Calculated results with some random noise added

Within approximate HSE06, a nearest-neighbor pair of an extra, interstitial H atom and S at an As site in CuAu-I ordered InGaAs2 in P-4m2 (an ordered alloy) is found to have a binding energy (positive if they attract) (S_As(+1) + H_i(+1) + 2 e⁻ → S_As–H_i(0)) of 0.57 eV.